Estimates from a network trained on simulations (not first-principles results):

With ML-r2SCAN+SOC, we obtain for OsTa3Zr2Ba2O16 (space group P-1) a conduction-electron spin splitting of 0.0 meV.

Calculations on ZrGa4Ge5 (space group P4/mmm) with ML-r2SCAN yield an imaginary part of the dielectric function at 633 nm of 30.3.

Calculations on the dimolybdenum carbide (010) (Pbcn)/RbYS2(0001) (R-3m) interface with ML-r2SCAN+rVV10 yield an interface dipole of 2.77 eV.

Calculations on the La_Ca defect in Ca5BaTe6 (space group C2/m) with ML-r2SCAN+rVV10 with HSE06 band edges (remark: further charges may be stable) yield a charge-state transition level (+1/0) under the CBM of 0.05 eV.

Calculations on MnPtZn (space group Imm2) with ML-r2SCAN yield an elastic modulus c33 of 225 GPa.

With ML-r2SCAN, we obtain for Pd4Zr3Y (space group I4/mmm) a ΘD of 222 K.

Calculations on Mg6Ir5Cu (space group Cmmm) with ML-r2SCAN yield an E_coh of 4.44 eV/atom.

With ML-HSE06, we obtain for Cs4MoH14Ir (space group C2/c) a predicted minimum direct energy gap of 2.91 eV.

With ML-r2SCAN, we obtain for AlZn2N2F (space group Pnma) (at 300 K) a frequency below which phonons contribute 50% of κL of 58.0 1/cm.

With ML-r2SCAN, we obtain for Ag2Yb3 (space group P4/mbm) an elastic modulus c66 of 20.0 GPa.

With ML-r2SCAN with HSE06 band edges, we obtain for C on As's site in Ca3Ge2As4 (space group P21/c) (in the growth that favours it most) (remark: further charges may be stable) a defect formation energy ΔHD,q (q = -1, EF = EV) of 2.97 eV.

Calculations on ThSe2 (space group P-6m2) with ML-r2SCAN+rVV10 shifted to the HSE06 gap yield a long-wavelength limit of the optical refractive index n∞ of 3.04.

Calculations on Au2PtPdSr6 (space group R3) with ML-r2SCAN yield a resistivity–mean free path product along the best axis of 42.5 ×10⁻¹⁶ Ω m².

With ML-r2SCAN+rVV10, we obtain for melt-quenched amorphous Te78Ge9Ga7In6 (remark: a learned potential made the glass) a mean bond distance of 2.761 angstrom.

With ML-r2SCAN+U and HSE06, we obtain for RbGd3Se2O14H6 (space group R-3m) an ionic part of the relative permittivity of 5.4.

With ML-r2SCAN, we obtain for Y3IrPt2Sn3 (space group Cmm2) an ε″ (interband, 2 eV) of 18.2.